In place of calculations or measurements, all entries below give a machine-learned model's estimate of what the named method would yield. Some random noise has been added.

The ML-r2SCAN+rVV10 value of the work of separation after relaxation for Ag(001) bonded to Ta₂B(101) (CuAl2 type) with 4.6 atoms/nm² of titanium in between (remark: this method has passed no lab check, and failed one on pairs that react) is 2.9 J/m2.
The ML-r²SCAN result for the relaxed film-substrate work of separation of Co(0001) on Ti-terminated Ti₅Si₃(0001) (Mn5Si3 type) with an amount of sulfur equivalent to 0.44 ML between them (remark: not checked against measurements) is 2.2 J/m2.
With the ML-r2SCAN+rVV10 functional, the film-substrate work of separation (including relaxation, with the impurity remaining on the surface where it is more stable) for Bi(0001)/YOF(0001) (rhombohedral oxyfluoride type) with chlorine at 3.6 atoms per nm² between film and substrate (remark: this method failed a lab check: a work of adhesion's change between two substrates) works out to about 0.1 J/m2.
For the relaxed separation work (lower of the values for leaving the impurity on the film or on the substrate) of the Ir(111)/MoB₂(011̄2) (rhombohedral MoB₂ type) junction incorporating an amount of nitrogen equivalent to 1/3 ML (remark: not checked against measurements), ML-r²SCAN yields 2.10 J/m2.
The impurity-modified work of separation obtained with ML-r2SCAN+rVV10 for Pt(001) deposited over hydrogen at a dose of 6.1e14 cm^-2 on SrF₂(111) (fluorite type) (remark: this method failed a lab check: a work of adhesion's change between two substrates) is 0.6 J/m2.
If ML-r²SCAN is used for the Ag(001)/MgF₂(100) (rutile type) junction incorporating manganese at 0.40 monolayer coverage (remark: not checked against measurements), the resulting relaxed separation work is 0.2 J/m2.
The table lists the ML-r²SCAN interfacial work of separation for a layer of Ag(111) on a substrate of ZrO2-terminated BaZrO₃(001) (cubic perovskite type) with chlorine at a coverage of 0.29 ML sandwiched between them (remark: not checked against measurements) as 0.31 J/m2.
